ML estimates (not first-principles results)

[ML-GW (G0W0@r²SCAN)] CuAl2O4 (P21/c): predicted band-gap energy = 3.43 eV
[ML-r²SCAN] rhombohedral As2Se2O9 (R-3c), (0001) surface: ionisation energy = 6.68 eV
[ML-r²SCAN+rVV10] β-DyH2 (111) on a tetragonal SnO2 (100) substrate (remark: this method failed a lab check): interfacial work of separation = 3.13 J m⁻²
[ML-r²SCAN+rVV10] glassy Si25.6Y17.1O18.3N39 (remark: a learned potential made the glass): density ρ = 4.00 g cm⁻³